Calculated results with some random noise added

Task: estimate the approximate r2SCAN result for Cr interstitial with charge +1 in bulk hexagonal BN (unpaired electrons: 5).
Answer: migration enthalpy (within the (0 0 1) plane) 0.65 eV

Task: estimate the approximate HSE06 result for P migration by the vacancy mechanism in GaN (P63mc) (wurtzite, on N's site, paired with a vacancy of N, charge +1).
Answer: migration barrier (in all three dimensions) 3.84 eV

Task: estimate the approximate HSE06 result for substitutional Mg on the Al sublattice beside F substituting for O in rhombohedral perovskite LaAlO3.
Answer: complex binding energy with E_F at the valence band's top 0.09 eV

Q: What does approximate HSE06 give for substitutional F on the O site next to C on the Al sublattice in α-Al2O3 (remark: C_Al–F_O(-3) has rearranged away from the named sites; C_Al–F_O(-4) can rearrange into a lower defect; C_Al–F_O(-4) has rearranged away from the named sites; C_Al–F_O(-4) may not be converged; C_Al–F_O can rearrange into a lower defect)?
A: The transition level above valence band (-3/-4) is 6.36 eV.

Q: What does approximate HSE06 give for O occupying one As site and a single Ga vacancy side by side in zinc-blende GaAs (F-43m)?
A: The transition level above valence band (0/-1) is 0.17 eV.

Q: What does approximate HSE06 give for a complex of a single Y atom replacing Hf and Zr on the Hf sublattice at nearest-neighbour separation in monoclinic HfO2 (P21/c)?
A: The binding energy (positive if they attract) (between neutral defects) is -0.35 eV.

Q: What does approximate HSE06 give for magnesium in place of one zinc atom next to the indium vacancy in crystalline InGaZnO4, with Ga and Zn ordered in rows (remark: Mg_Zn–v_In(-2) can rearrange into a lower defect; Mg_Zn–v_In can rearrange into a lower defect)?
A: The complex binding energy for total charge -2 is 0.23 eV.

Task: estimate the approximate HSE06 result for an interstitial Zn atom next to a single Cu atom replacing Zn in zincite (ZnO) (remark: Cu_Zn–Zn_i(+2) has rearranged away from the named sites).
Answer: transition level above valence band (+2/+1) 1.06 eV

Task: estimate the approximate HSE06 result for Al on Si's site next to interstitial C in diamond cubic Si (remark: Al_Si–C_i can rearrange into a lower defect).
Answer: binding energy (positive if they attract) (Al_Si(-1) + C_i(+1) → Al_Si–C_i(0)) 1.3 eV

Q: What does approximate HSE06 give for a fluorine interstitial neighboring vanadium substituting for silicon in 4H-SiC?
A: The complex binding energy (positive = bound) for (vanadium(Si)–Fᵢ) (q = +1) from vanadium(Si) (q = 0) + Fᵢ (q = +1) is 1.53 eV.

Q: What does approximate HSE06 give for the F_O-V_O complex in litharge-type SnO?
A: The E(+3/+1) − E_VBM is 0.65 eV.

Task: estimate the approximate HSE06 result for substitutional Mg on the Si sublattice next to a F_i interstitial in α-quartz SiO2 (remark: Mg_Si–F_i(-3) may not be converged; Mg_Si–F_i can rearrange into a lower defect; F_i can rearrange into a lower defect).
Answer: binding energy (positive if they attract) (Mg_Si(-2) + F_i(-1) → Mg_Si–F_i(-3)) -0.97 eV